Estimated by a model fitted to DFT

Formula  Space group  Case  Theory  Complex binding energy for Ni_Hf (q = +1) + Zr_Hf (q = 0) -> (Ni_Hf–Zr_Hf) (q = +1) (energy cost of separating the pair) [eV]
monoclinic HfO2  P21/c  Ni on Hf's site next to Zr on Hf's site  surrogate HSE  -0.01